Rough figures, taken from calculations and perturbed at random

* zinc-blende GaAs, diffusion of gallium-site magnesium via gallium vacancies, -4 charge state: approximate HSE06 (remark: The guest and the vacancy have formal charges of one sign, so they may repel, and be kept together only by the definition; In r2SCAN a form with the empty site further from the guest, or the host further rearranged, lies up to 0.2 eV below the lowest compact form; The r2SCAN search in 216 sites also met a path whose top is at only about 1.8 eV) barrier to long-range migration in three dimensions 2.28 eV
* alpha-Al2O3 in R-3c, interstitial H next to interstitial H: approximate HSE06 (remark: a lower state of H_i–H_i(+3) may be missing) association energy for Fermi energy at the valence band edge (energy released on pairing) 0.27 eV
* c-Si, gold-aluminum pair (AuSi–AlSi): approximate HSE06 (2-/-) double acceptor level above the valence band 1.19 eV
* rutile GeO2 in P42/mnm, tetragonal, silicon-arsenic pair (SiGe–AsGe): approximate HSE06 association energy for (As_Ge–Si_Ge)⁺ from As_Ge⁺ + Si_Ge⁰ (energy released on pairing) -0.04 eV
* wurtzite GaN in P63mc, hexagonal, sulfur-oxygen pair (SN–ON): approximate HSE06 (0/2+) transition level below the conduction band -0.01 eV
* zinc-blende ZnS in F-43m, cubic, hydrogen-aluminum pair (H_i–Al_Zn): approximate HSE06 (0/2+) transition level above the valence band 0.92 eV
* monoclinic HfZrO4 in Pc, monoclinic, tantalum-aluminum pair (TaHf–AlHf), an ordered alloy: approximate HSE06 (remark: the host may rearrange around Al_Hf–Ta_Hf(+2)) (+/2+) double donor level above the valence band -0.11 eV
* α-SnO in P4/nmm, tetragonal, nitrogen-fluorine pair (NO–FO): approximate HSE06 association energy for Fermi energy at the conduction band edge (energy released on pairing) -0.11 eV
* bixbyite Y2O3, oxygen-fluorine pair (O_i–F_O): approximate HSE06 (remark: the host may rearrange around F_O–O_i(+2)) association energy for (F_O–O_i)²⁺ from F_O⁺ + O_i⁺ (energy released on pairing) -0.44 eV
* monoclinic ZrO2 in P21/c, C on O's site next to Ta on Zr's site: approximate HSE06 (remark: the host may rearrange around C_O–Ta_Zr(+7); C_O–Ta_Zr(+7) may not be converged; C_O(+6) may not be converged) association energy for (C_O–Ta_Zr)⁷⁺ from C_O⁶⁺ + Ta_Zr⁺ (energy released on pairing) -0.92 eV
* zinc-blende InP in F-43m, cubic, vacancy-selenium pair (VP–SeP): approximate HSE06 association energy for (Se_P–V_P)²⁺ from Se_P⁺ + V_P⁺ (energy released on pairing) 0.17 eV
* 2H-MoS2 in P63/mmc, hexagonal, sulfur–molybdenum divacancy (VS–VMo): approximate HSE06 (remark: a lower state of v_Mo–v_S(-1) may be missing) association energy for (V_Mo–V_S)⁻ from V_Mo⁻ + V_S⁰ (energy released on pairing) 1.93 eV